Estimated by a model fitted to DFT

When the vacancy–C complex (VAl–CO) in α-alumina [R-3c] is calculated with estimated hybrid DFT (HSE06) (remark: shallow levels aren't counted), the (-3/-4) thermodynamic transition level above the valence band edge is 5.44 eV.